A fitted model's guesses (not calculations):

Hg₇P₄Br₆ (P2₁/c, No. 14); ML-r2SCAN+rVV10 shifted to the HSE06 gap; index of refraction at 589 nm 2.8